Machine-learning estimates, not calculations

{"compound": "monoclinic ZrO2", "system": "first-neighbour pair formed by the Zr monovacancy and Ga occupying one Zr site", "method": "estimated HSE06", "binding energy evaluated at mid-gap [eV]": -0.16}
{"compound": "4H-SiC", "system": "nearest-neighbor pair of a sulfur atom occupying a carbon site and magnesium substituting for silicon", "method": "surrogate HSE06", "binding energy (positive if they attract) (Mg_Si(-2) + S_C(+2) → Mg_Si–S_C(0)) [eV]": 2.67}